Estimated by a model fitted to DFT

Formula  Theory  Remark  Result
ZrSi2 (010) on top of YbHg (110)  estimated r²SCAN+rVV10  -  ideal work of separation (W_sep) 2.37 J m⁻²
Y3Ge5 (011) on top of tetragonal BaTiO3 (100)  estimated r²SCAN+rVV10  this method failed a lab check: work of separation  ideal work of separation (W_sep) 1.99 J m⁻²
CuAl2 (110) on top of Ni3Ge (100)  estimated r²SCAN+rVV10  -  ideal work of separation (W_sep) 4.97 J m⁻²
Pnma MoGe2(101) on P213 PtAl(100)  estimated r²SCAN+rVV10  -  ideal work of separation (W_sep) 2.5 J m⁻²
InGaO3 (10-12) on top of ScPtSb (110)  estimated r²SCAN+rVV10  -  ideal work of separation (W_sep) 1.56 J m⁻²
AlB2 (10-12) on top of PrMg (100)  estimated r²SCAN+rVV10  -  ideal work of separation (W_sep) 3.17 J m⁻²
P4/nmm SrTiN2(001) on P-3m1 CaZn2P2(10-11)  estimated r²SCAN+rVV10  -  ideal work of separation (W_sep) 1.11 J m⁻²
Nb2GaC (0001) on top of Ba3Nb2O8 (0001)  estimated r²SCAN+rVV10  this method failed a lab check: work of separation  ideal work of separation (W_sep) 1.42 J m⁻²
Ni3C (01-12) on top of CaO (100)  estimated r²SCAN+rVV10  this method failed a lab check: work of separation  ideal work of separation (W_sep) 1.47 J m⁻²
Co2B (110) on top of Ti3InN (100)  estimated r²SCAN+rVV10  -  ideal work of separation (W_sep) 4.47 J m⁻²
Fddd TiGe2(010) on Pnnm In4Te3(010)  estimated r²SCAN+rVV10  this method failed a lab check: work of separation  ideal work of separation (W_sep) 0.69 J m⁻²
Co2FeAl (111) on top of NbP (001)  estimated r²SCAN+rVV10  -  ideal work of separation (W_sep) 4.74 J m⁻²
W (110)/orthorhombic perovskite-type NaTaO3 (001) stack  estimated r²SCAN+rVV10  this method failed a lab check: a work of adhesion's change between two substrates  separation work 1.84 J m⁻²
Ta2B (001) on top of CoGe (001)  estimated r²SCAN+rVV10  -  ideal work of separation (W_sep) 4.84 J m⁻²
LaPt2 (110) on top of InGaP2 (112) [zincblende (110)]  estimated r²SCAN+rVV10  this method failed a lab check: work of separation  ideal work of separation (W_sep) 2.2 J m⁻²
YPt3 (100) on top of TaAs (103)  estimated r²SCAN+rVV10  -  ideal work of separation (W_sep) 3.14 J m⁻²
Co2MnSi (110) on top of In (101)  estimated r²SCAN+rVV10  -  ideal work of separation (W_sep) 2.18 J m⁻²
Pd2Si (11-21) on top of CuAlTe2 (110)  estimated r²SCAN+rVV10  this method failed a lab check: work of separation  ideal work of separation (W_sep) 1.12 J m⁻²
TmTl (111) on top of AlB2 (0001)  estimated r²SCAN+rVV10  -  ideal work of separation (W_sep) 2.82 J m⁻²
tetragonal GeO2 (100) on top of AgGaSe2 (110)  estimated r²SCAN+rVV10  -  ideal work of separation (W_sep) 0.41 J m⁻²
Cr2AlC (10-10) on top of ilmenite-type CaSnO3 (01-12)  estimated r²SCAN+rVV10  this method failed a lab check: work of separation  ideal work of separation (W_sep) 1.33 J m⁻²
Ni (111) on top of NbP (103)  estimated r²SCAN+rVV10  -  ideal work of separation (W_sep) 3.69 J m⁻²
BaPd (010) on top of NbRu (110)  estimated r²SCAN+rVV10  -  ideal work of separation (W_sep) 1.95 J m⁻²
TiAl (110) on top of NbIr (110)  estimated r²SCAN+rVV10  -  ideal work of separation (W_sep) 5.28 J m⁻²